Crystal & Method & Remark & Young's modulus of elasticity [GPa] \\
\hline
a-Si-Sr-O-N (cation ratio Si:Sr = 77:23, N/(N+O) = 0.34) & ML-r²SCAN+rVV10 & a learned potential made the glass & 97 \\
a-TaGaOx (Ta:Ga = 83:17) & ML-r²SCAN+rVV10 & a learned potential made the glass & 89 \\
a-Zn₀.₄₇In₀.₃₅Si₀.₁₁Sn₀.₀₇Ox & ML-r²SCAN+rVV10 & a learned potential made the glass & 99 \\
a-Si₀.₆₆Te₀.₂₆W₀.₀₈Ox & ML-r²SCAN+rVV10 & a learned potential made the glass & 55 \\
amorphous Hf49Sc41Zr10 oxynitride with 50% N & ML-r²SCAN+rVV10 & a learned potential made the glass & 155 \\
a-Ta₀.₆₄Y₀.₂Hf₀.₁₆Ox & ML-r²SCAN+rVV10 & a learned potential made the glass & 104 \\
Co–Ni–B–P metallic glass (39 at.% Co, 29 at.% Ni, 19 at.% B and 13 at.% P) & ML-DFT (r2SCAN) & a learned potential made the glass; the modulus is about 15% above a fully relaxed glass's & 159 \\
Ni–Y–Nb metallic glass (76 at.% Ni, 14 at.% Y and 10 at.% Nb) & ML-DFT (r2SCAN) & a learned potential made the glass; the modulus is about 15% above a fully relaxed glass's & 103 \\
Ga–Ag–Si metallic glass (55 at.% Ga, 38 at.% Ag and 7 at.% Si) & ML-r²SCAN+rVV10 & a learned potential made the glass & 61 \\
amorphous Mg82Fe18 oxynitride with 42% N & ML-r²SCAN+rVV10 & a learned potential made the glass & 121 \\
amorphous B45C35H20 at 2.376 g/cm³ & ML-r²SCAN+rVV10 & a learned potential made the glass & 315 \\
amorphous Ni76Ga24 oxide & ML-r²SCAN+rVV10 & a learned potential made the glass & 105 \\
W–Co–Y–B metallic glass (28 at.% W, 26 at.% Co, 17 at.% Y and 29 at.% B) & ML-DFT (r2SCAN) & a learned potential made the glass; the modulus is about 15% above a fully relaxed glass's & 146 \\
a-Al₀.₄₇Ti₀.₃₈La₀.₁₅Ox & ML-r²SCAN+rVV10 & a learned potential made the glass & 122 \\
amorphous Sb63B20Na17 oxide & ML-r²SCAN+rVV10 & a learned potential made the glass & 63 \\
a-La-Si-Zr-O-N (cation ratio La:Si:Zr = 40:39:21, N/(N+O) = 0.35) & ML-r²SCAN+rVV10 & a learned potential made the glass & 100 \\
amorphous Fe72Co15P13 & ML-DFT (r2SCAN) & a learned potential made the glass; the modulus is about 15% above a fully relaxed glass's & 149 \\
a-Ga–Ge–S (27 at.% Ga, 14 at.% Ge and 59 at.% S) & ML-r²SCAN+rVV10 & a learned potential made the glass & 36.4 \\
amorphous Mo51B22Si17Al10 at 1.810 g/cm³ & ML-r²SCAN+rVV10 & a learned potential made the glass & 184 \\
a-La–Te–Se–S (20 at.% La, 26 at.% Te, 35 at.% Se and 19 at.% S) & ML-r²SCAN+rVV10 & a learned potential made the glass & 28.2 \\
Fe–Al–B metallic glass (66 at.% Fe, 16 at.% Al and 18 at.% B) & ML-DFT (r2SCAN) & a learned potential made the glass; the modulus is about 15% above a fully relaxed glass's & 162 \\
a-Zn–Sb–Se (34 at.% Zn, 27 at.% Sb and 39 at.% Se) & ML-r²SCAN+rVV10 & a learned potential made the glass & 37.7 \\
a-Zr₀.₇₂Al₀.₂₈Ox & ML-r²SCAN+rVV10 & a learned potential made the glass & 144 \\
a-Hf-Al-O-N (cation ratio Hf:Al = 57:43, N/(N+O) = 0.34) & ML-r²SCAN+rVV10 & a learned potential made the glass & 167 \\
amorphous Si58P23Fe19 oxide & ML-r²SCAN+rVV10 & a learned potential made the glass & 61 \\
a-Si₀.₄₄Al₀.₃₉P₀.₁₇Ox & ML-r²SCAN+rVV10 & a learned potential made the glass & 74 \\
a-Si₀.₅B₀.₂₉Sr₀.₂₁Ox & ML-r²SCAN+rVV10 & a learned potential made the glass & 52.1 \\
a-Si-B-O-N (cation ratio Si:B = 83:17, N/(N+O) = 0.68) & ML-r²SCAN+rVV10 & a learned potential made the glass & 188 \\
a-P–Se (6 at.% P and 94 at.% Se) & ML-r²SCAN+rVV10 & a learned potential made the glass & 11.7 \\
amorphous Ge36Se30Te34 & ML-r²SCAN+rVV10 & a learned potential made the glass & 20.9 \\
a-Al₀.₆₅Ta₀.₃La₀.₀₅Ox & ML-r²SCAN+rVV10 & a learned potential made the glass & 126 \\
a-Ni–B–N (17 at.% Ni, 26 at.% B and 57 at.% N) & ML-DFT (r2SCAN) & a learned potential made the glass; the modulus is about 15% above a fully relaxed glass's & 116 \\